ML estimates for materials that may not exist (not calculations):

When non-crystalline Si7As52Se14S27 is calculated with ML-HSE06 hybrid DFT (remark: a learned potential made the glass), the predicted gap without tail states is 2.21 eV.
We ran ML-HSE06 hybrid DFT on amorphous Al56Si44 oxynitride with 26% N (remark: a learned potential made the glass) and found that its predicted gap with tail states is 4.45 eV.
We ran ML-r2SCAN meta-GGA on non-crystalline (SiO2)0.824(Al2O3)0.129(La2O3)0.047 (remark: a learned potential made the glass) and found that its predicted gap with tail states is 4.40 eV.
We ran ML-r2SCAN meta-GGA on non-crystalline Mg0.66Si0.19La0.15O0.633N0.422 (remark: a learned potential made the glass) and found that its predicted gap with tail states is 2.45 eV.